1. nickel stannate (R-3), Ni_i migration, ion charge: 2, path: the easiest: ML-HSE06 on a learned potential's paths migration barrier Em 2.25 eV
2. magnesium antimonate (Pnma), Mg_i migration, ion charge: 2, path: the easiest: ML-r2SCAN on a learned potential's paths migration barrier Em 2.19 eV
3. calcium selenide (P63mc), Ca_i migration, ion charge: 2, path: the easiest: ML-r2SCAN+rVV10 on a learned potential's paths migration barrier Em 0.66 eV
4. GaGePt2 (P21/m), migration of the Pt vacancy, path: the easiest: ML-r2SCAN on a learned potential's paths migration barrier Em 1.66 eV
5. Ru3SnC (Pm-3m), C migration by the interstitial mechanism, path: the easiest: ML-r2SCAN on a learned potential's paths migration barrier Em 1.42 eV
6. magnesium fluoride (P42/mnm), Mg_i migration, ion charge: 2, path: the easiest: ML-r2SCAN on a learned potential's paths migration barrier Em 0.59 eV
7. FeMoO3 (Pnma), migration of the Mo vacancy, ion charge: 3, path: the easiest: ML-r2SCAN on a learned potential's paths migration barrier Em 2.07 eV
8. CCu2Te3 (P21/m), migration of the C vacancy, path: the easiest: ML-r2SCAN on a learned potential's paths migration barrier Em 1.40 eV
9. Mg3Se4Sr (P-43m), Se_i migration, path: the easiest: ML-HSE06 on a learned potential's paths migration barrier Em 0.47 eV
10. Ba3P4Sb2 (P21), Sb_i migration, ion charge: 2, path: the easiest: ML-r2SCAN on a learned potential's paths migration barrier Em 0.48 eV
11. As4CdLa4S (R3m), migration of the Cd vacancy, ion charge: 2, path: the easiest: ML-r2SCAN on a learned potential's paths migration barrier Em 1.37 eV
12. gallium (R-3m), migration of the Ga vacancy, path: the easiest: ML-HSE06 on a learned potential's paths migration barrier Em 0.20 eV
13. K3SrZnB5O12 (Pm), K migration by the vacancy mechanism, charge: 2, path: the easiest: ML-HSE06 on a learned potential's paths migration barrier Em 0.62 eV
14. As2KPb2Rb (P3m1), migration of the Pb vacancy, path: the easiest: ML-HSE06 on a learned potential's paths migration barrier Em 0.96 eV
15. PrInO3 (Pnma), Pr migration by the vacancy mechanism, charge: 3, path: the easiest: ML-r2SCAN on a learned potential's paths migration barrier Em 3.20 eV
16. Ac2O2(CN2) (Cmce), Ac migration by the vacancy mechanism, charge: 2, path: the easiest: ML-r2SCAN on a learned potential's paths migration barrier Em 2.24 eV